# Machine-learning estimates for real and hypothetical materials (not first-principles results)

According to ML-r2SCAN, Al3Hf2Mn (space group R-3m) has a real part of the relative permittivity at 633 nm of 0.7.
At the ML-r2SCAN level, Cu4InPd (space group F-43m) shows a real part of the relative permittivity at 633 nm of -9.5.
At the ML-r2SCAN level, Ru2SnTe3 (space group Pm) shows a real part of the relative permittivity at 633 nm of 13.8.
According to ML-r2SCAN, CaCo9MnSc3 (space group R-3m) has a real part of the relative permittivity at 633 nm of -5.2.
At the ML-r2SCAN level, FeHf2Mg4Ru (space group Amm2) shows a real part of the relative permittivity at 633 nm of 0.4.
According to ML-r2SCAN, Cs2Ge4Ir (space group R3m) has a real part of the relative permittivity at 633 nm of 3.3.
According to ML-r2SCAN, BaNi2SbAs (space group P4/nmm) has a real part of the relative permittivity at 633 nm of -1.4.
At the ML-r2SCAN level, Al4In2Pd5Pt5Sn2 (space group P-1) shows a real part of the relative permittivity at 633 nm of -5.3.
According to ML-r2SCAN, Au5Hf4Mg5Mo2 (space group I4/mmm) has a real part of the relative permittivity at 633 nm of 0.4.
At the ML-r2SCAN level, CaKPtSi (space group Amm2) shows a real part of the relative permittivity at 633 nm of -0.1.
According to ML-r2SCAN, AlHf5Se4 (space group I4/m) has a real part of the relative permittivity at 633 nm of 2.6.
According to ML-r2SCAN, N10Sr5TaTi4 (space group P4/n) has a real part of the relative permittivity at 633 nm of 7.5.
At the ML-r²SCAN+U level, Mg4CrSc3O12 (space group Im-3m) shows a real part of the relative permittivity at 633 nm of 3.0.
At the ML-r2SCAN level, LaRh2Sc (space group Pnma) shows a real part of the relative permittivity at 633 nm of 1.3.
At the ML-r2SCAN level, Cu2GaZn9 (space group P4/mmm) shows a real part of the relative permittivity at 633 nm of -32.4.
At the ML-r2SCAN level, In2NNi4 (space group I4/mmm) shows a real part of the relative permittivity at 633 nm of 1.9.